Compound; Functional; Remark; Electron barrier [eV]
cubic Mo₃Si(100)/tetragonal CaGeN₂(001) Schottky contact; ML-r2SCAN+rVV10 with HSE06 band edges; this method failed a lab check; 1.98